According to ML-r2SCAN with HSE06's shift, indium gallium tin zirconium oxide glass (In0.61Ga0.17Sn0.12Zr0.1O1.61) (remark: a learned potential made the glass; this method failed a lab check) has an estimated Tauc gap of 2.57 eV.
At the ML-r2SCAN with HSE06's shift level, tantalum lanthanum magnesium titanium oxide glass (Ta0.44La0.34Mg0.17Ti0.05O1.88) (remark: a learned potential made the glass; this method failed a lab check) shows an estimated Tauc gap of 4.86 eV.